Estimates for ideal, clean interfaces

cubic TaN(100) on a cubic InSb(100) substrate / surrogate r2SCAN+rVV10 (remark: this method failed a lab check: work of separation) / interface separation energy 1.08 J/m^2
Pb(001) on In2O3(01−12) (corundum structure) / surrogate r2SCAN+rVV10 (remark: this method failed a lab check: a work of adhesion's change between two substrates) / work of interfacial separation per unit area 0.92 J/m^2
monoclinic AlNbO₄(20-1) on a cubic ZnS(110) substrate / surrogate r2SCAN+rVV10 / interface separation energy 0.34 J/m^2
P4/mmm TiAl(001) on C2/m TiO(201) / surrogate r2SCAN+rVV10 / interface separation energy 3.2 J/m^2
fcc Cu(111) on a hexagonal Ta₃AlC₂(0001) substrate / surrogate r2SCAN+rVV10 / interface separation energy 4.33 J/m^2
α-Ti₃SiC₂(0001) on a tetragonal FePt(101) substrate / surrogate r2SCAN+rVV10 / interface separation energy 4.68 J/m^2
tetragonal Ta₂Ni(110) on a cubic CsPbBr₃(100) substrate / surrogate r2SCAN+rVV10 (remark: this method failed a lab check: work of separation) / interface separation energy 1.89 J/m^2
I4/mmm TaNi2(112) on Pm-3m ZrRu(100) / surrogate r2SCAN+rVV10 / interface separation energy 5.55 J/m^2